Estimated by a model fitted to DFT

surrogate HSE06 run on alpha-quartz SiO2 in P3221, Te on the O sublattice paired with the S_O substitutional defect at nearest-neighbour distance finished: equilibrium binding energy at mid-gap = 0.39 eV
estimated HSE06 run on α-Al2O3 in R-3c, Li_Al-Mn_i pair (remark: shallow levels aren't counted) finished: CBM-referenced depth of ε(+2/+1) = 7.02 eV
ML-HSE06 run on rock-salt MgO, Na_Mg-Co_i pair finished: binding energy (positive if they attract) (Na_Mg(-1) + Co_i(+3) → Na_Mg–Co_i(+2)) = 1.6 eV
surrogate HSE06 run on HfZrO4 in Pc, nearest-neighbor pair of a fluorine interstitial and a vacant zirconium site, an ordered alloy finished: binding energy when E_F lies at the host's own trapped hole's level = 1.57 eV
ML-r2SCAN run on Si in Fd-3m, interstitial B carrying total charge 0, diamond-cubic finished: hopping barrier for long-range diffusion = 0.73 eV
estimated HSE06 run on wurtzite ZnO, Cr atom at an interstitial site paired with a K atom at an interstitial site finished: binding energy (positive if they attract) (Cr_i(+1) + K_i(+1) → Cr_i–K_i(+2)) = -0.31 eV
ML-predicted HSE06 run on wurtzite GaN in P63mc, nearest-neighbor pair of Sn replacing a Ga atom and F in place of one N atom finished: binding energy of the complex formed via F_N(+2) + Sn_Ga(+1) → F_N–Sn_Ga(+3) = -1.38 eV
surrogate r2SCAN run on zinc-blende ZnTe, C_Zn–V_Zn pair in charge state -2 finished: activation energy for migration = 2.06 eV